Approximate values: calculated results with some random noise added.

Note that the approximate r2SCAN (Ansatz, on a learned potential's structure, coarse mesh) segregation energy per defect for a Σ3(111) grain boundary in Cu with substitutional O at the tight site (7-fold supercell) is 0.10 eV.
For the Hf(Al)–Mg(Al) center in rhombohedral lanthanum aluminate, the approximate DFT-HSE06 binding energy (positive if they attract) (between neutral defects) is 5.33 eV.
The transition level above valence band (0/-1) obtained with approximate DFT-HSE06 for the As(N)–Mg(Ga) center in alpha-gallium nitride (remark: As_N–Mg_Ga can rearrange into a lower defect) is 1.2 eV.
In the approximate DFT-r2SCAN description of Zn(i) diffusion in Ga2O3 (gallium oxide) (C2/m, #12, β-phase, +2 charge state), the upper bound on the migration barrier (within the (2 0 -1) plane) is about 1.63 eV.
The approximate DFT-HSE06 binding energy (positive if they attract) (between neutral defects) for the Al(Hf)–Sr(Hf) center in HfZrO4 (HZO) (Pc, #7, ordered arrangement of the alloy atoms) (remark: the host may rearrange around Al_Hf–Sr_Hf(0)) is 1.05 eV.
Note that the approximate DFT-r2SCAN migration barrier (in all three dimensions) for diffusion of titanium-site zirconium via titanium vacancies in TiC (titanium carbide) (Fm-3m, #225, rock-salt) (remark: The C atoms round a vacancy of Ti can bond to each other in many ways, of which a search meets only some) is 5.53 eV.
We report the approximate DFT-HSE06 segregation energy (from the interior of Ge) for S_Ge or S_Si at the Si0.5Ge0.5/Ge(001) heterointerface (1.55×10¹⁴/cm²) (remark: the alloy is an ordered stand-in) as about -0.3 eV.
The approximate r2SCAN+rVV10 functional places the work of separation for BaNiO3(11-20) [P63/mmc] deposited on PbTe(110) [Fm-3m] at 0.76 J/m².
Within approximate DFT-r2SCAN, the migration barrier (in all three dimensions) for P(i) diffusion in GaSb (gallium antimonide) (F-43m, #216, zinc-blende, +1 charge state) comes to 0.82 eV.
